Surrogate-model predictions

At the ML-estimated r2SCAN+rVV10 level, SrMoO3(110) covered by CuAu(101) (remark: this method has passed no lab check, and failed one on pairs that react) shows a W_sep of 1.2 J/m2.